Estimated by a model fitted to DFT

strontium(111) on a TaN-terminated ditantalum nitride (11−21) (ε-Fe2N type) substrate by ML-r²SCAN+rVV10 (remark: this method has passed no lab check, and failed one on pairs that react) -> ideal work of separation 1.8 J/m2
Y2BiO2(103)/indium monosulfide (010) interface by ML-r²SCAN+rVV10 (remark: this method failed a lab check: work of separation) -> ideal work of separation 1.3 J/m2
P63/mmc Os(0001) on P63/mmc NbSe2(0001) by ML-r²SCAN+rVV10 -> ideal work of separation 1.5 J/m2
platinum digermanide (101)/Ta3B2(100) interface by ML-r²SCAN+rVV10 -> ideal work of separation 3.8 J/m2
Pt3Ge(101)/HgIn(01-12) interface by ML-r²SCAN+rVV10 -> ideal work of separation 2.2 J/m2
hexagonal zinc sulfide (0001)A [4H polytype]/lithium arsenide (10-10) interface by ML-r²SCAN+rVV10 -> ideal work of separation 0.8 J/m2
Nb4O5(201)/nickel disilicide (111) interface by ML-r²SCAN+rVV10 -> ideal work of separation 1.7 J/m2
Pm-3m RuAl(100) on R3c ZnSnO3(11-20) by ML-r²SCAN+rVV10 (remark: this method failed a lab check: work of separation) -> ideal work of separation 2.6 J/m2
calcium tungstate (101)/samarium oxysulfide (0001) interface by ML-r²SCAN+rVV10 -> ideal work of separation 1 J/m2
hexagonal niobium nitride (10-11)/barium hexafluorotitanate (01-12) interface by ML-r²SCAN+rVV10 (remark: this method failed a lab check: work of separation) -> ideal work of separation 1.6 J/m2
P63/mmc Ru(0001) on I4/mcm Ta2B(001) by ML-r²SCAN+rVV10 -> ideal work of separation 5.7 J/m2
Ibam Ti6Ge5(010) on Pm-3n W(100) by ML-r²SCAN+rVV10 -> ideal work of separation 4.4 J/m2
cobalt disilicide (111)/dititanium oxide (0001) interface by ML-r²SCAN+rVV10 -> ideal work of separation 4.5 J/m2
R-3m MoB2(10-11) on P42/mnm Ti2N(110) by ML-r²SCAN+rVV10 -> ideal work of separation 5.9 J/m2
dicobalt silicide (001)/MgPdF6(01-12) interface by ML-r²SCAN+rVV10 (remark: this method failed a lab check: work of separation) -> ideal work of separation 2.8 J/m2
Zr3O(0001)/NiMnSb(111) interface by ML-r²SCAN+rVV10 -> ideal work of separation 3.4 J/m2
iron(110) on a molybdenum disilicide (001) (molybdenum disilicide type) substrate by ML-r²SCAN+rVV10 (remark: this method has passed no lab check, and failed one on pairs that react) -> ideal work of separation 4.3 J/m2
Co2MnGe(110)/vanadium dihydride (110) interface by ML-r²SCAN+rVV10 -> ideal work of separation 3.6 J/m2
Pm-3m SrTl(100) on Fm-3m NdTe(100) by ML-r²SCAN+rVV10 -> ideal work of separation 0.9 J/m2
copper(001) on a Sr-terminated strontium stannate (010) (orthorhombic perovskite type) substrate by ML-r²SCAN+rVV10 (remark: this method failed a lab check: a work of adhesion's change between two substrates) -> ideal work of separation 1.1 J/m2
Pbcn Mo2C(101) on P6/mmm TaB2(0001) by ML-r²SCAN+rVV10 -> ideal work of separation 4.8 J/m2
calcium zirconate (010)/sodium chloride (100) interface by ML-r²SCAN+rVV10 -> ideal work of separation 1.1 J/m2
V3Sn(110)/indium(110) interface by ML-r²SCAN+rVV10 -> ideal work of separation 3.1 J/m2
P4/mmm BaNb7O9(001) on Ccce AuSn4(010) by ML-r²SCAN+rVV10 -> ideal work of separation 0.8 J/m2